Values estimated by a neural network for materials that may not exist (not first-principles results).

ZnSiNi<sub>6</sub>Pd<sub>9</sub>Au<sub>2</sub> [I-4m2, #119] by ML-DFT-r2SCAN -> reflectance (450 nm) 58.5 %
MoNiPd2 [P4/mmm] by ML-DFT-r2SCAN -> reflectance (450 nm) 65.0 %
YCoGa [C2/m, #12] by ML-DFT-r2SCAN -> reflectance (450 nm) 48.8 %
Ti<sub>5</sub>ZnAgPt<sub>5</sub> [Pnnn, #48] by ML-DFT-r2SCAN -> reflectance (450 nm) 48.5 %
Sc<sub>6</sub>Co<sub>5</sub>Al [Immm, #71] by ML-DFT-r2SCAN -> reflectance (450 nm) 47.7 %
Y<sub>2</sub>Cu<sub>3</sub>Pd<sub>2</sub> [C2/m, #12] by ML-DFT-r2SCAN -> reflectance (450 nm) 46.6 %
Mn<sub>3</sub>V<sub>6</sub>Zn<sub>6</sub>Co<sub>3</sub>Cu<sub>3</sub>Ni<sub>8</sub> [P-4m2, #115] by ML-DFT-r2SCAN -> reflectance (450 nm) 56.7 %
Co6Ga19 [C2/m] by ML-DFT-r2SCAN -> reflectance (450 nm) 53.4 %
LaIrPd<sub>2</sub>Rh<sub>4</sub> [R-3m, #166] by ML-DFT-r2SCAN -> reflectance (450 nm) 62.2 %
La4PSe3 [Pm-3m] by ML-r²SCAN+rVV10 -> reflectance (450 nm) 20.2 %
Ba<sub>4</sub>MgAu<sub>3</sub> [Pmm2, #25] by ML-DFT-r2SCAN -> reflectance (450 nm) 36.6 %
Ca<sub>2</sub>AuP [Amm2, #38] by ML-DFT-r2SCAN -> reflectance (450 nm) 40.5 %
Ca<sub>3</sub>RhPd [P2<sub>1</sub>/m, #11] by ML-DFT-r2SCAN -> reflectance (450 nm) 46.2 %
Sr<sub>2</sub>Ca<sub>4</sub>Zr<sub>3</sub>NiRh<sub>2</sub> [P3, #143] by ML-DFT-r2SCAN -> reflectance (450 nm) 47.1 %
Hf<sub>6</sub>Al<sub>5</sub>Rh [Immm, #71] by ML-DFT-r2SCAN -> reflectance (450 nm) 50.6 %
YZnAl [Imma, #74] by ML-DFT-r2SCAN -> reflectance (450 nm) 48.0 %
Ti<sub>8</sub>SiP<sub>4</sub> [P-4m2, #115] by ML-DFT-r2SCAN -> reflectance (450 nm) 46.2 %
Zr<sub>24</sub>Co<sub>7</sub>Si<sub>24</sub>Ni [P4/mmm, #123] by ML-DFT-r2SCAN -> reflectance (450 nm) 47.1 %
As<sub>2</sub>PdPtSe<sub>2</sub> [Pm, #6] by ML-r²SCAN+rVV10 -> reflectance (450 nm) 50.5 %
CoPd<sub>4</sub>Al<sub>5</sub> [P4/mmm, #123] by ML-DFT-r2SCAN -> reflectance (450 nm) 31.8 %
BaLaCu<sub>2</sub>Au<sub>2</sub> [Pmm2, #25] by ML-DFT-r2SCAN -> reflectance (450 nm) 42.4 %
Bi2 Mg1 Sn1 [I-42d, #122] by ML-r²SCAN+rVV10 -> reflectance (450 nm) 40.8 %
Mg<sub>3</sub>Si<sub>8</sub> [C2/m, #12] by ML-DFT-r2SCAN -> reflectance (450 nm) 51.1 %
Ba<sub>4</sub>Cu<sub>7</sub>Sn<sub>19</sub> [I-43m, #217] by ML-DFT-r2SCAN -> reflectance (450 nm) 67.4 %
LiNdGe [P-62m] by ML-DFT-r2SCAN -> reflectance (450 nm) 48.4 %
Sc3Ga12Pt8Au7 [I4/mmm] by ML-DFT-r2SCAN -> reflectance (450 nm) 51.5 %
ordered BaMg<sub>0.5</sub>Zn<sub>0.5</sub>Mn [Ibam, #72] by ML-DFT-r2SCAN -> reflectance (450 nm) 50.2 %
ScNbW<sub>2</sub> [Fm-3m, #225] by ML-DFT-r2SCAN -> reflectance (450 nm) 51.4 %
Sr2Mg3AlGaCoAu6 [Pma2] by ML-DFT-r2SCAN -> reflectance (450 nm) 59.5 %
Y<sub>3</sub>Ta<sub>2</sub>AgAu<sub>3</sub> [Amm2, #38] by ML-DFT-r2SCAN -> reflectance (450 nm) 50.1 %
ordered Sn<sub>0.2</sub>Ge<sub>0.4</sub>Si<sub>0.4</sub> [I4/mmm, #139] by ML-DFT-r2SCAN -> reflectance (450 nm) 51.3 %
HfZr<sub>2</sub>Ir<sub>2</sub>PdAl<sub>3</sub> [Amm2, #38] by ML-DFT-r2SCAN -> reflectance (450 nm) 52.4 %